crystal	functional	work of adhesion W_adh for rigid separation [J/m²]
TiN (100)/1L α-In₂Se₃ (tetrahedral In down) junction	ML-r2SCAN+rVV10	0.6
CoSi₂ (111)/1L InSe junction	ML-r2SCAN+rVV10	0.3
Ta₂Se/1L WS₂ junction	ML-r2SCAN+rVV10	0.3
Pd (100)/1L ZrSe₃ junction	ML-r2SCAN+rVV10	2.0
TaN (100)/1L WSe₂ junction	ML-r2SCAN+rVV10	1.1
Os (0001)/1L α-In₂Se₃ (tetrahedral In down) junction	ML-r2SCAN+rVV10	2.6
monolayer MoSi2N4 on Td-WTe2	ML-r2SCAN+rVV10	0.3
TiN (110)/1L PdSe₂ junction	ML-r2SCAN+rVV10	2.7
NbN (100)/1L GaTe junction	ML-r2SCAN+rVV10	0.9
Al (111)/1L HfS₂ junction	ML-r2SCAN+rVV10	0.5
Ta (110)/1L GaSe junction	ML-r2SCAN+rVV10	4.2
Ru (101̄1)/1L arsenene junction	ML-r2SCAN+rVV10	2.9
NbC (100)/1L Bi₂Se₃ junction	ML-r2SCAN+rVV10	0.7
Zn (0001)/1L ZrNCl junction	ML-r2SCAN+rVV10	0.3
TaC (100)/1L MoSi₂N₄ junction	ML-r2SCAN+rVV10	0.5
TiSe₂/1L PbI₂ junction	ML-r2SCAN+rVV10	0.2
PdTe₂/1L BiOBr junction	ML-r2SCAN+rVV10	0.2
Ir (111)/1L PtS₂ junction	ML-r2SCAN+rVV10	1.8
monolayer HfS2 on Ir(111)	ML-r2SCAN+rVV10	1.4
RuAl (110)/1L h-BN junction	ML-r2SCAN+rVV10	0.4
Sn (101)/1L BiOCl junction	ML-r2SCAN+rVV10	0.3
monolayer WSe2 on Re(0001)	ML-r2SCAN+rVV10	1.2
monolayer antimonene on NiAl(110)	ML-r2SCAN+rVV10	1.1
monolayer PdS2 on Cu(111)	ML-r2SCAN+rVV10	1.3
monolayer MoSSe (Se side down) on Mo(100)	ML-r2SCAN+rVV10	2.0
Ti (0001)/1L MoS₂ junction	ML-r2SCAN+rVV10	3.0
monolayer WSSe (Se side down) on Al(111)	ML-r2SCAN+rVV10	0.4
monolayer arsenene on V(110)	ML-r2SCAN+rVV10	2.9
Pd (110)/1L WSSe (Se side down) junction	ML-r2SCAN+rVV10	1.3
Rh (111)/1L SnSe₂ junction	ML-r2SCAN+rVV10	3.3
Bi (0001)/1L ZrNCl junction	ML-r2SCAN+rVV10	0.2
NiAl (110)/1L HfSe₂ junction	ML-r2SCAN+rVV10	0.5